Machine-learning estimates, not calculations

We ran ML-estimated HSE06 on the first-neighbour pair formed by substitutional Cd on the Mg site and an interstitial N atom in rock-salt MgO and found that its binding energy (positive if they attract) (Cd_Mg(0) + N_i(-1) → Cd_Mg–N_i(-1)) is 0.19 eV.

When chlorine in place of one carbon atom paired with nitrogen replacing a carbon atom in 4H-SiC is calculated with estimated HSE06, the pair binding energy at total charge +2 is -0.07 eV.

When an extra, interstitial Be atom beside Zn on the Ga site in InGaZnO4 [P2/m] (an ordered alloy) is calculated with estimated HSE06, the binding energy with pair and constituents neutral is 3.54 eV.

We ran ML-HSE06 on the Li_Zr-V_Hf pair in HfZrO4 [Pc] (an ordered alloy) and found that its binding energy with the Fermi level at the host's own trapped hole's level is 1.17 eV.

When the O vacancy and one Cd atom in place of a host Al atom on neighbouring sites in α-Al2O3 is calculated with ML-estimated HSE06, the binding energy (positive if they attract) (Cd_Al(-1) + v_O(+2) → Cd_Al–v_O(+1)) is 1.75 eV.

We ran ML-estimated HSE06 on a nearest-neighbor pair of Y substituting for Cd and Cl replacing a Te atom in zinc-blende CdTe and found that its charge-neutral pair binding energy is 0.24 eV.

When S in interstitial configuration in the 0 charge state in polar orthorhombic HfO2 is calculated with ML-r2SCAN, the kinetic barrier to long-range diffusion is 0.97 eV.

When the In_Ti-P_Ti pair in rutile TiO2 is calculated with ML-estimated HSE06, the binding energy of the neutral pair is 2.96 eV.

We ran ML-estimated HSE06 on the nearest-neighbour pair of one C atom in place of a host La atom and the C-on-La substitution in A-type La2O3 and found that its fixed-charge binding energy (q = +3) is 1.28 eV.

We ran ML-predicted r2SCAN on interstitial Fe in the 0 charge state in LaAlO3 [R-3c] (rhombohedral) and found that its rate-limiting migration barrier is 1.28 eV.

When the As_N-Ti_Al complex in 2H-AlN is calculated with ML-HSE06, the association energy for As_N(0) + Ti_Al(0) → As_N–Ti_Al(0) is 0.49 eV.

We ran ML-HSE06 on Ca substituting for In adjacent to the Al-on-In substitution in bixbyite In2O3 (remark: shallow levels aren't counted) and found that its ε(+1/0) above the valence band maximum is 0.5 eV.

We ran ML-HSE06 on P occupying one Se site next to the P-on-Se substitution in 2H-WSe2 [P63/mmc] (remark: shallow levels aren't counted) and found that its (-1/-2) level measured from the valence band maximum is 0.53 eV.

When Sr on Ga's site next to interstitial Be in wurtzite GaN is calculated with estimated HSE06, the neutral-state association energy is 4.1 eV.

We ran ML-estimated HSE06 on the Cd_Zr-Mo_Zr pair in monoclinic ZrO2 and found that its pair binding energy at total charge 0 is 1.11 eV.

We ran surrogate HSE06 on the Al_Sn-Mg_Sn pair in rutile SnO2 (remark: shallow levels aren't counted) and found that its energy of the -1/-2 transition above the valence band top is 1.55 eV.

When Li on B's site next to interstitial Be in zinc-blende BAs is calculated with surrogate HSE06 (remark: shallow levels aren't counted), the transition level above valence band (0/-1) is 0.63 eV.

We ran ML-predicted HSE06 on Mg substituting for Al next to the Sr_Al substitutional defect in zinc-blende AlAs and found that its fixed-charge binding energy for Mg_Al(-1) + Sr_Al(+1) → Mg_Al–Sr_Al(0) is 0.39 eV.

We ran ML-predicted HSE06 on a Cd_Si substitution next to a F atom occupying a N site in orthorhombic Si2N2O and found that its binding energy (positive if they attract) (Cd_Si(-2) + F_N(0) → Cd_Si–F_N(-2)) is 1.26 eV.

When Li substituting for Ge beside Br substituting for O in rutile GeO2 is calculated with surrogate HSE06 (remark: shallow levels aren't counted), the 0/-1 ionization level above the VBM is 1.64 eV.

We ran ML-estimated HSE06 on Sc on In's site next to W on In's site in cubic InP [F-43m] (remark: shallow levels aren't counted) and found that its transition level above valence band (+1/0) is 1.29 eV.

When a complex of substitutional silver on the gallium sublattice and a V_Ga vacancy in zinc-blende GaSb [F-43m] is calculated with ML-predicted HSE06, the fixed-charge binding energy for Ag_Ga(0) + v_Ga(-1) + h⁺ → Ag_Ga–v_Ga(0) is 0.7 eV.

When the Si_O-V_O complex in tetragonal SrTiO3 [I4/mcm] is calculated with estimated HSE06, the association energy for Si_O(+4) + v_O(+2) → Si_O–v_O(+6) is 0.19 eV.

When Ge interstitial with charge -2 in ZnSe (zinc-blende) is calculated with ML-estimated r2SCAN, the hopping barrier for long-range diffusion is 0.93 eV.